Estimated by a model fitted to DFT

Compound & Method & Remark & Result \\
\hline
La(111) on top of TiO$_{2}$(110) (rutile type) & ML-estimated r2SCAN+rVV10 & this method failed a lab check: a work of adhesion's change between two substrates & interfacial cleavage energy 2.72 J m⁻² \\
InSb(100)/CdTe(100) & ML-estimated r2SCAN+rVV10 & - & work of separation (WoS) 0.71 J m⁻² \\
P-3m1 Mg3Sb2(10-11) on P-3m1 CaZn2P2(0001) & ML-estimated r2SCAN+rVV10 & - & work of separation (WoS) 0.65 J m⁻² \\
Be(0001)/Ba$_{3}$As$_{2}$O$_{8}$(0001) & ML-estimated r2SCAN+rVV10 & this method failed a lab check: work of separation & work of separation (WoS) 0.39 J m⁻² \\
PtSi(100)/NbSe$_{2}$(0001) & ML-estimated r2SCAN+rVV10 & - & work of separation (WoS) 1.15 J m⁻² \\
Fm-3m Au(100) on C2/m Pt3Si(110) & ML-estimated r2SCAN+rVV10 & - & work of separation (WoS) 2.72 J m⁻² \\
P63/mmc CaIn2P2(0001) on Pnma SrGd2O4(001) & ML-estimated r2SCAN+rVV10 & - & work of separation (WoS) 0.96 J m⁻² \\
PrHg(110)/MgO(100) & ML-estimated r2SCAN+rVV10 & this method failed a lab check: work of separation & work of separation (WoS) 0.61 J m⁻² \\
R3c BiFeO3(11-20) on Cmc21 Sr2Nb2O7(010) & ML-estimated r2SCAN+rVV10 & - & work of separation (WoS) 1.1 J m⁻² \\
Pm-3m HfRu(110) on Pbcn AlTaO4(010) & ML-estimated r2SCAN+rVV10 & this method failed a lab check: work of separation & work of separation (WoS) 2.36 J m⁻² \\
Fm-3m TiC(100) on Fm-3m TaC(100) & ML-estimated r2SCAN+rVV10 & - & work of separation (WoS) 4.47 J m⁻² \\
ZrRu(100)/RbLuS$_{2}$(10$\bar{1}$1) & ML-estimated r2SCAN+rVV10 & this method failed a lab check: work of separation & work of separation (WoS) 1.35 J m⁻² \\
HfW$_{2}$(100)/BaSrTi$_{2}$O$_{6}$(100) [perovskite (110)] & ML-estimated r2SCAN+rVV10 & this method failed a lab check: work of separation & work of separation (WoS) 2.42 J m⁻² \\
Fm-3m Ir2P(111) on R-3m PdCoO2(01-12) & ML-estimated r2SCAN+rVV10 & - & work of separation (WoS) 2.16 J m⁻² \\
Pd(100)/Nb$_{6}$C$_{5}$(110) & ML-estimated r2SCAN+rVV10 & - & work of separation (WoS) 4.03 J m⁻² \\
P4/mbm Hf3Ge2(100) on P41212 SiO2(001) & ML-estimated r2SCAN+rVV10 & this method failed a lab check: work of separation & work of separation (WoS) 2.93 J m⁻² \\
Mo$_{5}$Si$_{3}$(110)/Pd$_{3}$Sn(110) & ML-estimated r2SCAN+rVV10 & - & work of separation (WoS) 3.87 J m⁻² \\
F-43m TiNiSn(100) on Fm-3m NaBr(100) & ML-estimated r2SCAN+rVV10 & - & work of separation (WoS) 0.8 J m⁻² \\
P213 RuSi(100) on I-42m Ag2BaGeS4(001) & ML-estimated r2SCAN+rVV10 & - & work of separation (WoS) 1.32 J m⁻² \\
HfGe$_{2}$(021)/MoC(10$\bar{1}$0) & ML-estimated r2SCAN+rVV10 & - & work of separation (WoS) 2.62 J m⁻² \\
NbAu$_{2}$(10$\bar{1}$0)/WSi$_{2}$(001) & ML-estimated r2SCAN+rVV10 & - & work of separation (WoS) 4.41 J m⁻² \\
RuB$_{2}$(110)/Ca$_{3}$BiN(110) & ML-estimated r2SCAN+rVV10 & this method failed a lab check: work of separation & work of separation (WoS) 1.41 J m⁻² \\
I4/mcm Mo2B(211) on Pmc21 AlInN2(100) [wurtzite (11-20)] & ML-estimated r2SCAN+rVV10 & this method failed a lab check: work of separation & work of separation (WoS) 2.81 J m⁻² \\
Hf$_{3}$Al$_{3}$C$_{5}$(0001)/CoGa$_{3}$(111) & ML-estimated r2SCAN+rVV10 & - & work of separation (WoS) 2.51 J m⁻² \\